Machine-learning estimates, not calculations

estimated r2SCAN meta-GGA gives vacancy-mediated tantalum diffusion on the silicon sublattice in 3C-SiC (space group #216) (q=-1) a migration barrier of 4.27 eV.